Estimates for ideal, clean interfaces

Calculations on tetragonal La2O2Te(101) deposited on tetragonal ZnF2(110) with ML-estimated r2SCAN+rVV10 yield a work of separation of 0.77 J/m². Calculations on B32 LiGa(110) deposited on α-BaCu2Se2(001) with ML-estimated r2SCAN+rVV10 (remark: this method failed a lab check: work of separation) yield a work of separation of 1.61 J/m². With ML-estimated r2SCAN+rVV10, we obtain for D0a Cu3Al(021) deposited on cubic ScSb(100) a work of separation of 1.74 J/m². With ML-estimated r2SCAN+rVV10, we obtain for A15 Nb3Te(111) deposited on tetragonal CuAl2(110) a work of separation of 3.28 J/m². Calculations on hexagonal Cr2AlC(10-10) deposited on cubic BaNbO3(110) with ML-estimated r2SCAN+rVV10 yield a work of separation of 1.53 J/m². With ML-estimated r2SCAN+rVV10, we obtain for body-centered cubic Nb(110) deposited on monoclinic LaNbO4(010) (remark: this method failed a lab check: work of separation) a work of separation of 1.53 J/m². Calculations on cubic TiCoSb(100) deposited on rhombohedral LiRhO2(10-14) with ML-estimated r2SCAN+rVV10 yield a work of separation of 2.48 J/m². With ML-estimated r2SCAN+rVV10, we obtain for cubic HfC(100) deposited on m-LaVO4(011) (remark: this method failed a lab check: work of separation) a work of separation of 0.61 J/m². Calculations on tetragonal Mo5Si3(100) deposited on hexagonal BaNiO3(11-20) with ML-estimated r2SCAN+rVV10 (remark: this method failed a lab check: work of separation) yield a work of separation of 4 J/m². With ML-estimated r2SCAN+rVV10, we obtain for graphite-type C(0001) covered by Cu(001) (remark: this method failed its lab check) a work of separation of 0.46 J/m². With ML-estimated r2SCAN+rVV10, we obtain for cubic YMg(100) deposited on tetragonal BaTiO3(110) (remark: this method failed a lab check: work of separation) a work of separation of 2.28 J/m². With ML-estimated r2SCAN+rVV10, we obtain for H-phase Ti2AlN(0001) deposited on CsCl-type HoRh(110) a work of separation of 3.67 J/m². With ML-estimated r2SCAN+rVV10, we obtain for YSi(111) covered by La(001) (remark: this method has passed no lab check, and failed one on pairs that react) a work of separation of 1.75 J/m². With ML-estimated r2SCAN+rVV10, we obtain for high-temperature BaGeO3(001) deposited on tetragonal BaMoO4(101) a work of separation of 0.63 J/m². With ML-estimated r2SCAN+rVV10, we obtain for NiAl(110) on Ga2O3(0001) (corundum structure) (remark: this method failed a lab check: a work of adhesion's change between two substrates) a work of separation of 1.44 J/m². With ML-estimated r2SCAN+rVV10, we obtain for hexagonal LaGa2(10-12) deposited on monoclinic Pt6Si5(001) a work of separation of 2.65 J/m². Calculations on WC-type ZrTe(11-20) deposited on cubic Rb2O(110) with ML-estimated r2SCAN+rVV10 (remark: this method failed a lab check: work of separation) yield a work of separation of 1.52 J/m². With ML-estimated r2SCAN+rVV10, we obtain for hexagonal Sm(0001) deposited on orthorhombic Ti6Ge5(011) a work of separation of 2.63 J/m². Calculations on cubic Nb3Sn(100) deposited on tetragonal Pd4S(001) with ML-estimated r2SCAN+rVV10 yield a work of separation of 4.85 J/m². With ML-estimated r2SCAN+rVV10, we obtain for P213 CoSi(100) on Fm-3m Ir2P(100) a work of separation of 4.66 J/m². Calculations on cubic Ir(110) deposited on anti-K2NiF4-type Ca4Bi2O(001) with ML-estimated r2SCAN+rVV10 (remark: this method failed a lab check: work of separation) yield a work of separation of 2.15 J/m². Calculations on tetragonal ZnF2(110) deposited on tetragonal Sr4P2O(110) with ML-estimated r2SCAN+rVV10 yield a work of separation of 0.79 J/m². With ML-estimated r2SCAN+rVV10, we obtain for Be(0001) on WO3(010) (monoclinic tungsten trioxide structure) (remark: this method failed a lab check: a work of adhesion's change between two substrates) a work of separation of 1.58 J/m². With ML-estimated r2SCAN+rVV10, we obtain for cubic Fe(110) deposited on hexagonal Ru7B3(11-20) a work of separation of 5.13 J/m².